Task: estimate the ML-r2SCAN meta-GGA result for Cu5Ge2 (copper germanide) (Cmcm).
Answer: predicted Eg 0.00 eV

Task: estimate the ML-r2SCAN+rVV10 result for Ge12Si35Te53 glass (remark: a learned potential made the glass).
Answer: elastic modulus 24.9 GPa

Task: estimate the ML-r2SCAN meta-GGA result for LaCo6Si3 (P63/m).
Answer: predicted Eg 0.00 eV

Task: estimate the ML-r2SCAN+rVV10 result for the PrNbO4(22-1)/FeP2(001) interface (remark: this method failed a lab check).
Answer: work of separation 1.49 J/m²

Q: What does ML-r2SCAN meta-GGA give for a dilute Si impurity in hafnium metal (P63/mmc)?
A: The E_sol relative to the pure solute element is -0.59 eV.

Task: estimate the ML-HSE06 with spin–orbit coupling result for In0.375Ga0.625As0.375Sb0.625/AlAsSb (Sb fraction 0.3125), pseudomorphic on GaSb(001) (remark: this method failed a lab check).
Answer: conduction band offset Ec(AlAs0.6875Sb0.3125) − Ec(In0.375Ga0.625As0.375Sb0.625) 0.47 eV

Task: estimate the ML-r2SCAN+rVV10 result for TiN(001) on a scheelite-type HfGeO4(001) substrate (remark: this method failed a lab check).
Answer: work of separation 1.15 J/m²

Q: What does ML-r2SCAN meta-GGA give for MgZn11Ti24O60 (magnesium zinc titanium oxide) (Imm2)?
A: The static relative permittivity is 28.0.

Task: estimate the ML-r2SCAN meta-GGA result for Ga2AsSb(110) with a CoGa3 overlayer.
Answer: γ_int 0.79 J/m²

Q: What does ML-HSE06 hybrid DFT give for Ca4GeSe5 (I4)?
A: The optical permittivity ε_opt is 6.25.

Task: estimate the ML-HSE06 hybrid DFT result for Ti5N4 (P-1).
Answer: predicted Eg 0.00 eV

Task: estimate the ML-r2SCAN meta-GGA result for ScTa3TiBe2Co2 (Fmm2).
Answer: bulk modulus B0 164 GPa

Task: estimate the ML-r2SCAN+rVV10 with HSE06 band edges result for Fd-3m Ti2C(111) on R-3c CaCO3(0001) (remark: this method failed a lab check).
Answer: electron injection barrier 2.26 eV

Task: estimate the ML-r2SCAN meta-GGA result for a neutral rubidium monovacancy in RbSrTaS4 (rubidium strontium tantalum sulfide) (P21/m) (rubidium chemical potential at its upper limit).
Answer: formation energy 4.44 eV

Q: What does ML-r2SCAN meta-GGA give for NiSi3/amorphous HfO2 (remark: a learned potential made the glass)?
A: The work of adhesion Wad for rigid separation is 1.93 J/m².

Task: estimate the ML-r2SCAN meta-GGA result for the (130) surface of LiLa2AgO4 (P21).
Answer: ionization potential 4.21 eV